# Values estimated by a neural network for possibly hypothetical materials (not first-principles results)

We ran ML-DFT (r2SCAN) on the crystalline NbTiN₂/a-HfO₂ interface, with 2 interfacial O atoms per nm² (remark: a learned potential made the glass; this method failed a lab check) and found that its effective work function is 4.41 eV. We ran ML-DFT (r2SCAN) on the tantalum oxide Ta₁₃O₃₃ (space group P2/m) and found that its plasma energy ħω_p is 0.85 eV. When the (112) surface plane of Nd-Cu-Al compound NdCu₂Al (space group Pnma) is calculated with ML-DFT (r2SCAN), the work function φ is 3.62 eV. We ran ML-r2SCAN+rVV10 with HSE06 band edges on Sb(0001) on MgSiN2(100) (β-NaFeO2 structure) and found that its Schottky barrier to the conduction band is 3.13 eV. We ran ML-DFT (r2SCAN) on Ga₃₀.₈Zr₇.₇O₆₁.₅ glass (remark: a learned potential made the glass) and found that its zero-frequency dielectric constant is 13.4. We ran ML-DFT (r2SCAN) on the (001) surface plane of Ba-Ca-Bi compound Ba₂CaBi₂ (space group Ibam) and found that its surface energy per unit area is 0.44 J m-2. We ran ML-hybrid DFT (HSE06) on BiBa₁₂B₃Sb₄O₁₂ (space group P6₃/mmc) and found that its ε_inf is 5.19. We ran ML-DFT (r2SCAN) on GdAl6GaNi3 (space group P21/m) and found that its formation energy from the elements is -0.55 eV atom⁻¹. When titanium on the selenium site in copper titanium selenide Cu₄TiSe₄ (space group P-43m) is calculated with ML-r2SCAN with HSE06 band edges (remark: further charges may be stable), the transition level ε(-1/0) measured from the VBM is 1.30 eV. When double perovskite MoCoBa₂O₆ (211) is calculated with ML-DFT (r2SCAN), the E_ad of H using r²SCAN is -0.37 eV. We ran ML-DFT (r2SCAN) on the Mo-Ni-Pt compound MoNiPt₁₄ (space group P4/mmm) and found that its plasma energy ħω_p is 4.54 eV. We ran ML-r2SCAN with HSE06 band edges on the Pd₅In₃/Si (001) interface, with Ca segregation (remark: this method failed a lab check) and found that its Schottky barrier to the conduction band is 0.51 eV.